Estimates for ideal, clean interfaces

Within ML-r²SCAN+rVV10, a cubic ScPtSb(100)/hexagonal CrSi$_{2}$(10$\bar{1}$0) junction is found to have an interface separation energy of 2.56 J/m².

Within ML-r²SCAN+rVV10, a tetragonal FeNi(001)/rhombohedral Ti$_{2}$O$_{3}$(11$\bar{2}$0) junction is found to have an interface separation energy of 2.78 J/m².

an orthorhombic TiSi(001)/orthorhombic AgCu$_{2}$PS$_{4}$(010) junction was studied in ML-r²SCAN+rVV10 (remark: this method failed a lab check: work of separation), where its interface separation energy equals 1.2 J/m².

a SiO$_{2}$(101) (P4$_{1}$2$_{1}$2)/rhombohedral NaNO$_{3}$(0001) junction was studied in ML-r²SCAN+rVV10, where its interface separation energy equals 1.47 J/m².

a tetragonal CuBS$_{2}$(110)/trigonal La$_{2}$O$_{3}$(0001) junction was studied in ML-r²SCAN+rVV10, where its interface separation energy equals 0.83 J/m².

Within ML-r²SCAN+rVV10, an orthorhombic NiGe(101)/orthorhombic Ir$_{3}$Si$_{4}$(100) junction is found to have an interface separation energy of 2.97 J/m².

a cubic PaIr$_{3}$(111)/cubic SrMg(100) junction was studied in ML-r²SCAN+rVV10, where its interface separation energy equals 2.94 J/m².

a cubic PaIr$_{3}$(110)/rhombohedral AlF$_{3}$(10$\bar{1}$4) junction was studied in ML-r²SCAN+rVV10 (remark: this method failed a lab check: work of separation), where its interface separation energy equals 1.25 J/m².

Within ML-r²SCAN+rVV10, a hexagonal MoP(10$\bar{1}$0)/rhombohedral MgPSe$_{3}$(0001) junction (remark: this method failed a lab check: work of separation) is found to have an interface separation energy of 0.35 J/m².

Within ML-r²SCAN+rVV10, P63/mmc Pm(0001) on Fm-3m SrSe(100) (remark: this method failed a lab check: work of separation) is found to have an interface separation energy of 0.92 J/m².

Within ML-r²SCAN+rVV10, a hexagonal CdBr$_{2}$(0001) [4H polytype]/tetragonal Pr$_{2}$O$_{2}$Te(101) junction is found to have an interface separation energy of 0.3 J/m².

a hexagonal Mg(10$\bar{1}$0)/tetragonal Nb$_{4}$O$_{5}$(101) junction was studied in ML-r²SCAN+rVV10, where its interface separation energy equals 1.94 J/m².

a tetragonal TaO$_{2}$(100)/cubic PdAs$_{2}$(111) junction was studied in ML-r²SCAN+rVV10, where its interface separation energy equals 1.11 J/m².

Within ML-r²SCAN+rVV10, Pt(001) on Ta-ended TaN(10−11) (tungsten carbide structure) (remark: this method has passed no lab check, and failed one on pairs that react) is found to have a work of interfacial separation per unit area of 5.76 J/m².

Within ML-r²SCAN+rVV10, an orthorhombic V$_{3}$B$_{4}$(112)/cubic NbO(100) junction is found to have an interface separation energy of 4.21 J/m².

Within ML-r²SCAN+rVV10, a cubic LaPb$_{3}$(110)/hexagonal Ru(10$\bar{1}$1) junction is found to have an interface separation energy of 2.85 J/m².

Within ML-r²SCAN+rVV10, Pm-3m KMgF3(100) on P-3m1 MgO2H2(0001) is found to have an interface separation energy of 0.38 J/m².

a monoclinic Nb$_{2}$Se(001)/cubic La(111) junction was studied in ML-r²SCAN+rVV10, where its interface separation energy equals 1.84 J/m².

Within ML-r²SCAN+rVV10, a cubic Ir$_{2}$P(110)/cubic NbRh$_{3}$(110) junction is found to have an interface separation energy of 4.97 J/m².

Within ML-r²SCAN+rVV10, a cubic Pd$_{13}$Te$_{3}$(100)/tetragonal PrOCl(001) junction (remark: this method failed a lab check: work of separation) is found to have an interface separation energy of 0.61 J/m².

a cubic MgAl$_{2}$O$_{4}$(110)/cubic LiAlGe(110) junction was studied in ML-r²SCAN+rVV10, where its interface separation energy equals 1.57 J/m².

Within ML-r²SCAN+rVV10, Pm-3m YbHg(111) on Pm-3m HoHg(100) is found to have an interface separation energy of 2.36 J/m².

a tetragonal MoO$_{2}$(100)/cubic Pd(110) junction was studied in ML-r²SCAN+rVV10, where its interface separation energy equals 1.68 J/m².

a hexagonal V$_{2}$GaC(0001)/cubic Nb$_{3}$Pt(100) junction was studied in ML-r²SCAN+rVV10, where its interface separation energy equals 5.11 J/m².